A fitted model's guesses for materials that may not exist (not simulated directly)

When BiMg₂VO₆ (space group P1̄) is calculated with ML-HSE06 hybrid DFT, the clamped-ion dielectric permittivity ε(∞) is 3.74.
When Li₄Sn₃Se₈ (space group R3̄m) is calculated with ML-r2SCAN meta-GGA, the clamped-ion dielectric permittivity ε(∞) is 7.37.
We ran ML-r2SCAN and r2SCAN+rVV10 on Ba₄Zr₃S₁₀ (space group I4/mmm) and found that its clamped-ion dielectric permittivity ε(∞) is 7.40.
We ran ML-r2SCAN meta-GGA on Li₃Y₂ScTe₆ (space group C2/m) and found that its r2SCAN-calculated ε_inf is 7.85.
We ran ML-HSE06 hybrid DFT on IrSF (space group Pnma) and found that its clamped-ion dielectric permittivity ε(∞) is 7.37.
We ran ML-r2SCAN meta-GGA on Cs₈V₃Zn₃Te₇Se₆ (space group C222) and found that its clamped-ion dielectric permittivity ε(∞) is 5.30.
We ran ML-r2SCAN meta-GGA on Tm2Ti2O7 (space group C2/m) and found that its clamped-ion dielectric permittivity ε(∞) is 3.94.
When manganese antimony telluride (space group R3̄m) is calculated with ML-r2SCAN and r2SCAN+rVV10, the clamped-ion dielectric permittivity ε(∞) is 23.1.
We ran ML-r2SCAN+rVV10 and HSE06 on Na₃Sr₆Ac₃Sn₂Se₁₄ (space group P2₁2₁2₁) and found that its clamped-ion dielectric permittivity ε(∞) is 5.91.
We ran ML-r2SCAN and PBEsol+U on InCr₅Se₈ (space group C2/m) and found that its clamped-ion dielectric permittivity ε(∞) is 15.7.
When ScGaTe₃ (space group Cm) is calculated with ML-r2SCAN meta-GGA, the r2SCAN-calculated ε_inf is 10.1.
We ran ML-r2SCAN and HSE06 on Sr₈LaV₃Ga₄O₂₁ (space group C2/m) and found that its clamped-ion dielectric permittivity ε(∞) is 4.33.
When Rb₂BeSi₄Te₂Se₆ (space group Cmmm) is calculated with ML-r2SCAN and r2SCAN+rVV10, the clamped-ion dielectric permittivity ε(∞) is 4.56.
We ran ML-r2SCAN and r2SCAN+rVV10 on Rb₃SmLu₂O₆ (space group R3̄m) and found that its clamped-ion dielectric permittivity ε(∞) is 3.57.
When KYTe₂ (space group R3̄m) is calculated with ML-r2SCAN+rVV10 and HSE06, the clamped-ion dielectric permittivity ε(∞) is 5.77.
When Fe₃As₂H₂O₁₀ (space group P1̄) is calculated with ML-r2SCAN+U and HSE06, the clamped-ion dielectric permittivity ε(∞) is 3.58.
We ran ML-r2SCAN meta-GGA on SrPtO₂ (space group C2/m) and found that its r2SCAN-calculated ε_inf is 5.13.
When LaGa28Al3O48 (space group P1) is calculated with ML-PBE0, the clamped-ion dielectric permittivity ε(∞) is 3.61.
When potassium germanium fluoride (space group Immm) is calculated with ML-r2SCAN meta-GGA, the r2SCAN-calculated ε_inf is 1.90.
When Na₂NdGaReN₅ (space group Pmn2₁) is calculated with ML-r2SCAN meta-GGA, the r2SCAN-calculated ε_inf is 5.30.
When K₃VO₂(SO₄)₂ (space group P2₁) is calculated with ML-HSE06 hybrid DFT, the clamped-ion dielectric permittivity ε(∞) is 2.28.
When scheelite lanthanum orthoniobate is calculated with ML-r2SCAN meta-GGA, the r2SCAN-calculated ε_inf is 4.25.
We ran ML-HSE06 hybrid DFT on K₂NaAlGeS₅ (space group P1) and found that its clamped-ion dielectric permittivity ε(∞) is 3.56.
When TiNiNOF9 (space group P213) is calculated with ML-r2SCAN meta-GGA, the r2SCAN-calculated ε_inf is 2.33.
When Ra₃Si₆O₁₂N₂ (space group Pnma) is calculated with ML-r2SCAN meta-GGA, the clamped-ion dielectric permittivity ε(∞) is 2.90.
We ran ML-r2SCAN and r2SCAN+rVV10 on Al2SiTe (space group I-42d) and found that its clamped-ion dielectric permittivity ε(∞) is 9.8.
We ran ML-r2SCAN+U and HSE06 on Ba3Fe2O5 (space group Immm) and found that its clamped-ion dielectric permittivity ε(∞) is 4.59.
We ran ML-HSE06, on the structure from r2SCAN+U on RbCr(SeO₄)₂ (space group C2/m) and found that its clamped-ion dielectric permittivity ε(∞) is 2.79.
When NbGaCuF₁₀ (space group P1) is calculated with ML-HSE06 hybrid DFT, the clamped-ion dielectric permittivity ε(∞) is 2.27.
When InSiTe3 (space group P-31m) is calculated with ML-r2SCAN and r2SCAN+rVV10, the clamped-ion dielectric permittivity ε(∞) is 10.9.
When RaSbS₂Cl (space group Cmcm) is calculated with ML-r2SCAN meta-GGA, the r2SCAN-calculated ε_inf is 5.38.
We ran ML-HSE06 hybrid DFT on Si7H12C7S2NO2 (space group P4/n) and found that its clamped-ion dielectric permittivity ε(∞) is 3.35.